Estimated by a model fitted to DFT

| compound | symmetry | case | functional | migration barrier [eV] |
|---|---|---|---|---|
| tetragonal ZrO2 | - | O-vacancy-assisted migration of O-site Si, neutral charge state | ML-predicted r2SCAN meta-GGA | 2.06 |
| TaC | Fm-3m | Ca migration by the vacancy mechanism, rock-salt, on Ta's site, paired with a vacancy of Ta | ML-r2SCAN meta-GGA | 4.63 |
| zircon-type HfSiO4 | - | interstitial Ar (Ar_i) diffusion, 2- charge state | surrogate r2SCAN meta-GGA | 0.7 |
| zircon-type ZrSiO4 | - | interstitial As (As_i) diffusion, neutral charge state | ML-predicted r2SCAN meta-GGA | 0.56 |
| diamond-cubic C | - | C-vacancy-assisted migration of C-site W, 1- charge state | estimated HSE06 hybrid DFT | 8.27 |
| β-Ga2O3 | - | interstitial B (B_i) diffusion, 1+ charge state | ML-r2SCAN meta-GGA | 1.26 |
| Ir | - | Ir-vacancy-assisted migration of Ir-site vanadium | ML-predicted r2SCAN meta-GGA | 2.25 |
| Al2O3 | C2/m | Cu migration by the interstitial mechanism, θ-phase, charge +2 | estimated HSE06 hybrid DFT | 0.31 |
| ZnTe | - | Zn-vacancy-assisted migration of Zn-site Hf, neutral charge state | ML-estimated r2SCAN meta-GGA | 1.48 |
| 3C-SiC | - | Si-vacancy-assisted migration of Si-site Fe, neutral charge state | ML-r2SCAN meta-GGA | 4.88 |
| garnet Y3Al5O12 | - | O-vacancy-assisted migration of O-site Cl, 3+ charge state | ML-predicted HSE06 hybrid DFT | 1.81 |
| GaN | - | interstitial Y (Y_i) diffusion, 3+ charge state | estimated HSE06 hybrid DFT | 1.66 |
| rhombohedral LaAlO3 | - | interstitial Lu (Lu_i) diffusion, 1+ charge state | ML-estimated r2SCAN meta-GGA | 1.42 |
| W | - | W-vacancy-assisted migration of W-site Na | ML-estimated r2SCAN meta-GGA | 2 |
| rutile GeO2 | - | interstitial In (In_i) diffusion, 3+ charge state | surrogate HSE06 hybrid DFT | 0.58 |
| Cu | - | Cu-vacancy-assisted migration of Cu-site I | surrogate r2SCAN meta-GGA | 0.85 |
| zincblende BN | - | interstitial Co (Co_i) diffusion, 3+ charge state | ML-r2SCAN meta-GGA | 3.16 |
| AlN | - | interstitial Ta (Ta_i) diffusion, 3+ charge state | surrogate HSE06 hybrid DFT | 1.87 |
| tetragonal SnO | - | interstitial Br (Br_i) diffusion, 1- charge state | ML-predicted r2SCAN meta-GGA | 0.24 |
| bixbyite In2O3 | - | interstitial C (C_i) diffusion, 2- charge state | ML-estimated HSE06 hybrid DFT | 2.04 |
| bulk 2H-WSe2 | - | interstitial Ti (Ti_i) diffusion, neutral charge state | ML-HSE06 hybrid DFT | 1.53 |
| AlAs | - | Al-vacancy-assisted migration of Al-site B, 3- charge state | ML-r2SCAN meta-GGA | 2.18 |
| TiSi2 | Fddd | Cl migration by the vacancy mechanism, C54, on Ti's site, paired with a vacancy of Ti | ML-estimated r2SCAN meta-GGA | 3.71 |
| monoclinic HfO2 | - | interstitial Re (Re_i) diffusion, 3+ charge state | surrogate r2SCAN meta-GGA | 3.12 |
| Ge | - | Ge-vacancy-assisted migration of Ge-site Br, 1+ charge state | estimated r2SCAN meta-GGA | 1.51 |
| rhombohedral YOF | - | interstitial S (S_i) diffusion, neutral charge state | surrogate r2SCAN meta-GGA | 1.14 |
| bcc Ta | - | Ta-vacancy-assisted migration of Ta-site S | surrogate r2SCAN meta-GGA | 1.02 |
| zincblende ZnS | - | interstitial Sb (Sb_i) diffusion, 1- charge state | ML-r2SCAN meta-GGA | 0.76 |
| ZnSe | - | interstitial Br (Br_i) diffusion, 1+ charge state | estimated HSE06 hybrid DFT | 0.7 |
| Pt | Fm-3m | Ta migration by the vacancy mechanism, fcc, on Pt's site, paired with a vacancy of Pt | ML-predicted r2SCAN meta-GGA | 1.49 |
| GaP | F-43m | Si migration by the vacancy mechanism, zinc-blende, on Ga's site, paired with a vacancy of Ga, charge -2 | ML-predicted r2SCAN meta-GGA | 2.58 |
| SnO2 | P42/mnm | Re migration by the interstitial mechanism, rutile, charge +2 | ML-estimated r2SCAN meta-GGA | 1.35 |